Machine-learning estimates, not calculations

crystal	symmetry	case	method	remark	result
polar orthorhombic HfO2	-	Hf on O's site next to a vacancy of O	ML-HSE06	shallow levels aren't counted	energy of the -1/-2 transition above the valence band top 4.96 eV
2H-WS2	P63/mmc	B on W's site next to a vacancy of W	ML-estimated HSE06	shallow levels aren't counted	transition level for -1/-2 relative to the VBM 0.72 eV
wurtzite AlN	P63mc	complex of the Mn interstitial and an empty Al lattice site at nearest-neighbour separation	estimated HSE06	shallow levels aren't counted	ε(+1/0) above the valence band maximum 1.91 eV
theta-Al2O3	-	Mo replacing an Al atom paired with an extra, interstitial C atom	ML-predicted HSE06	-	neutral complex dissociation energy 1.26 eV